Approximate values from a learned model for possibly hypothetical materials (not simulated directly):

Calculations on Tm2Sc3InTe6S3 in Cm, no. 8 with ML-r2SCAN shifted to the HSE06 gap yield a birefringence at long wavelengths of 0.18.
Calculations on Ca3O(OH)4 in P-3m1, no. 164 with ML-r2SCAN+rVV10 shifted to the HSE06 gap yield a birefringence at long wavelengths of 0.015.
With ML-r2SCAN+rVV10 shifted to the HSE06 gap, we obtain for CsAgPuTe3 in Cmcm, no. 63 a birefringence at long wavelengths of 0.8.
Calculations on MgCa2InO6 in C2/c, no. 15 with ML-r2SCAN+U shifted to the HSE06 gap yield a birefringence at long wavelengths of 0.3.
With ML-r2SCAN shifted to the HSE06 gap, we obtain for Ba5Ra15I8O48 in P1 a birefringence at long wavelengths of 0.012.
Calculations on Tl3ZnHg2F9 in P-3m1, no. 164 with ML-r2SCAN shifted to the HSE06 gap yield a birefringence at long wavelengths of 0.0018.
With ML-r2SCAN+rVV10 shifted to the HSE06 gap, we obtain for V4H6S6O in Cc, no. 9 a birefringence at long wavelengths of 0.4.
Calculations on RuW2O8 in C2/m, no. 12 with ML-r2SCAN+rVV10 shifted to the HSE06 gap yield a birefringence at long wavelengths of 0.6.